# ML estimates for real and hypothetical materials (not calculations)

In₀.₆₈₇₅Al₀.₃₁₂₅As/AlAs₀.₆₈₇₅Sb₀.₃₁₂₅ heterojunction, pseudomorphic on In₀.₃₇₅Al₀.₆₂₅As(001); ML-HSE06 with spin–orbit coupling (remark: this method failed a lab check); conduction band discontinuity ΔE_c (positive if higher in AlAs₀.₆₈₇₅Sb₀.₃₁₂₅) 0.5 eV
CaZn₂As₂ (0001) grown on InGaO₃ (112̄0); ML-r2SCAN+rVV10 with HSE06 band edges; valence band discontinuity ΔE_v (positive if higher in CaZn₂As₂) 3.0 eV
amorphous In₀.₈₅Si₀.₀₇Sn₀.₀₅Al₀.₀₃O₁.₅₆; ML-r2SCAN (remark: a learned potential made the glass); static relative permittivity 15
InP₀.₆₈₇₅Sb₀.₃₁₂₅/GaSb heterojunction, pseudomorphic on Al₀.₅Ga₀.₅Sb(001); ML-HSE06 with spin–orbit coupling (remark: this method failed a lab check); conduction band discontinuity ΔE_c (positive if higher in GaSb) 0.5 eV
Zr₃V₂Rh intermetallic [No. 123]; ML-r2SCAN; modulus of rigidity 47 GPa
Ho₂O₃ in contact with Si; ML-r2SCAN with hybrid band edges (remark: a learned potential made the glass; this method failed a lab check; 4f levels left out); CBO (Ho₂O₃ relative to Si) 1.5 eV
1L MoS₂/ZrC (100); ML-r2SCAN+rVV10 with HSE06 band edges (remark: this method failed a lab check); Schottky barrier Φ_n 0.2 eV
yttrium indium phosphide Y₃InP [No. 62]; ML-r2SCAN+rVV10; ħω_p 1.8 eV
barium tin oxide Ba₂Sn₃O₈ [No. 12], Al_Sn defect, Δμ at the growth limit of lowest defect ΔH_f; ML-r2SCAN with HSE06 band edges (remark: further charges may be stable); defect formation energy at mid-gap 1.5 eV
LiBa6ZrTe4S6 [P-3]; ML-HSE06; estimated E_g 0.0 eV
Be₄B₆O₁₃ [No. 217], migration of the O vacancy, ion charge: -2, path: the easiest; ML-r2SCAN on a learned potential's paths; diffusion energy barrier 1.9 eV
yttrium silver fluoride YAg₆F₁₂ [No. 148], (011̄2) slab; ML-r2SCAN; electron work function 6.5 eV
Sc₃BC₃ [No. 123]; ML-HSE06; estimated E_g 0.0 eV
magnesium in silver at 850 K; ML-r2SCAN; free energy of grain boundary segregation -0.1 eV
radium lanthanum palladium oxide RaLa₂PdO₅ [No. 127]; ML-r2SCAN+U and HSE06; ε_s 27
Li₂Sr₃O₈ [No. 15]; ML-HSE06; estimated E_g 4.9 eV
neodymium selenide NdSe₂ [No. 129], (111) slab; ML-r2SCAN+rVV10; specific surface energy 0.7 J/m²
tantalum niobium germanide TaNbGe₄ [No. 12], (001) slab; ML-r2SCAN; electron work function 4.4 eV
strontium zinc antimonide Sr₃Zn₉Sb₈ [No. 44]; ML-r2SCAN; estimated E_g 0.0 eV
amorphous P37Ge9Te54; ML-r2SCAN+rVV10 (remark: a learned potential made the glass); tensile modulus 22 GPa
BaRh₅In intermetallic [No. 62], Rh/In site exchange, charge: 0; ML-r2SCAN; ΔE for site exchange of a nearby atom pair 0.7 eV
AgAlS2 [I-42d], Sr on Ag's site; ML-HSE06 (remark: further charges may be stable); transition level ε(+/0) measured from the VBM 3.1 eV
amorphous Hf69Ca25Mg6 oxide; ML-r2SCAN (remark: a learned potential made the glass); static relative permittivity 17
KNaTeCl6 [P312]; ML-r2SCAN+rVV10; hole eff. mass 13 m₀
Ba₂MgSi₄Ca₄ [No. 63], Ca interstitial migration, path: the easiest; ML-r2SCAN on a learned potential's paths; diffusion energy barrier 0.4 eV
SrIr₃Zn₂ intermetallic [No. 191], (101̄2) slab; an ML model of the study of adsorption in HSE06 (starting from r2SCAN's structures); DFT-HSE06 adsorption energy of atomic hydrogen -1.0 eV
Bi2MgZrO6 [R3], (2-1-13) surface, from the bulk band edges; ML-r2SCAN; valence band maximum below the vacuum level 6.2 eV
C₆H₁₂O₂ [No. 2], (011̄) slab; an ML model of the study of adsorption in HSE06 (starting from r2SCAN's structures); DFT-HSE06 adsorption energy of atomic hydrogen 1.3 eV
Ti₂Al₆Si₂Mo₅ [No. 99]; ML-PBEsol; modulus of rigidity 102 GPa
copper mercury chloride CuHgCl₄ [No. 14], Va_Cl defect; ML-HSE06 (remark: further charges may be stable); transition level ε(+/0) measured from the VBM 1.8 eV
Si₈C₇ [No. 14]; ML-r2SCAN; formation energy from the elements -0.1 eV/atom
Ga₂Si₃O₃N₄ [No. 58]; ML-r2SCAN; optical permittivity ε_opt 3.5